Approximate values from a learned model for possibly hypothetical materials (not simulated directly):

Within ML-r²SCAN+rVV10, a (10-14)-oriented surface of ordered Cs$_{0.125}$Rb$_{0.5}$K$_{0.375}$F (R-3m, no. 166) (from the bulk band edges) is found to have an ionization energy of 5.91 eV. Within ML-HSE06, a-Ge$_{15}$Se$_{69}$S$_{16}$ (at.%) (remark: a learned potential made the glass) is found to have an estimated band gap E$_{g}$ excluding band-tail states of 2.45 eV. amorphous B0.5P0.5S1.71N0.19 on GaN was studied in ML-r²SCAN with hybrid band edges (remark: a learned potential made the glass; this method failed a lab check), where its conduction band offset (B$_{0.5}$P$_{0.5}$S$_{1.71}$N$_{0.19}$ relative to GaN) equals 2.46 eV. Within ML-HSE06 + spin-orbit coupling, the junction between AlAs$_{0.75}$Sb$_{0.25}$ and In$_{0.4375}$Al$_{0.5625}$As$_{0.625}$P$_{0.375}$, coherently strained to (001)-oriented InP (remark: this method failed a lab check) is found to have a VBO (AlAs$_{0.75}$Sb$_{0.25}$ relative to In$_{0.4375}$Al$_{0.5625}$As$_{0.625}$P$_{0.375}$) of 0.22 eV. Pb3NdInTi3O12 (R3c) was studied in ML-HSE06 (remark: 4f levels left out), where its estimated energy band gap equals 3.60 eV. Within ML-HSE06, F substituting for O in AsFe$_{3}$O$_{6}$ (Cm, no. 8) (remark: further charges may be stable) is found to have a (+/0) CTL above the VBM of 2.12 eV. Within ML-PBEsol, a (101)-oriented surface of lanthanum titanium oxide (La$_{4}$Ti$_{3}$O$_{10}$) (I4/mmm, no. 139) is found to have a surface energy of 1.23 J/m². amorphous Y52B30Zr18 oxide was studied in ML-r²SCAN (remark: a learned potential made the glass), where its ε$_{s}$ equals 15.6. the junction between In$_{0.125}$Al$_{0.625}$Ga$_{0.25}$As$_{0.25}$Sb$_{0.75}$ and aluminum arsenide, coherently strained to (001)-oriented GaSb was studied in ML-HSE06 + spin-orbit coupling (remark: this method failed a lab check), where its CBO (AlAs relative to In$_{0.125}$Al$_{0.625}$Ga$_{0.25}$As$_{0.25}$Sb$_{0.75}$) equals -0.50 eV. Within ML-r²SCAN+rVV10, a-(Ta$_{2}$O$_{5}$)$_{0.411}$(Nb$_{2}$O$_{5}$)$_{0.202}$(SiO$_{2}$)$_{0.387}$ (remark: a learned potential made the glass) is found to have an E of 76 GPa. Interstitial Te in BeZn3Te4 (Pmn21) (in the growth that favours it most) was studied in ML-r²SCAN+rVV10 with HSE06 band edges (remark: further charges may be stable), where its formation energy for E$_{F}$ in the middle of the band gap equals 2.62 eV. Within ML-r²SCAN, GaFe/amorphous silica (remark: a learned potential made the glass) is found to have a rigid work of separation of 0.14 J/m². intermetallic Sr$_{6}$Mg$_{17}$Ni$_{34}$ (I-43d, no. 220) was studied in ML-r²SCAN, where its estimated energy band gap equals 0.00 eV. Within ML-r²SCAN with HSE06 band edges, Zr substituting for La in La$_{3}$O$_{3}$Sb (C2/m, no. 12) (remark: further charges may be stable) is found to have a (+/0) CTL above the VBM of 0.60 eV. Within ML-r²SCAN, largely disordered AgAl/amorphous zirconia (remark: a learned potential made the glass; this method failed a lab check) is found to have a Φ$_{m}$,eff of 3.62 eV. Within ML-r²SCAN, FeGe on c-BN(110) is found to have an interfacial energy of 3.96 J/m². Within ML-HSE06, lithium gallium germanide (LiGa$_{6}$Ge) (P222, no. 16) is found to have an estimated energy band gap of 0.30 eV. An Ir-on-Bi antisite in bismuth iridium oxide (Bi$_{8}$IrO$_{15}$) (P1, no. 1) was studied in ML-HSE06 (remark: further charges may be stable), where its (0/-) CTL above the VBM equals 1.25 eV. A (010)-oriented surface of calcium metagermanate (P2$_{1}$/c, no. 14) was studied in ML-r²SCAN+rVV10, where its surface energy equals 1.01 J/m². Within ML-r²SCAN, Ag$_{3}$Ca$_{2}$CdLa$_{3}$S$_{9}$ (P4mm, no. 99) (at 300 K) is found to have a lattice thermal conductivity κ$_{pure}$ of isotopically pure material of 1.04 W/m·K. Interstitial Sn in SnO2 (P-3m1) (in the growth that favours it most) was studied in ML-r²SCAN+rVV10 with HSE06 band edges (remark: further charges may be stable), where its formation energy for E$_{F}$ in the middle of the band gap equals -1.07 eV. BaSrCaWO6 (R3m) was studied in ML-r²SCAN, where its hole effective mass equals 2.93 m₀. Within ML-r²SCAN+U and HSE06, MgMoO$_{6}$Sb$_{2}$ (P-1, no. 2) is found to have an electronic contribution to the dielectric constant of 4.84. Within ML-PBEsol, B$_{9}$Ge$_{2}$Ni$_{24}$Si$_{4}$ (F-43m, no. 216) is found to have an electrical resistivity at 300 K of 53 μΩ-cm.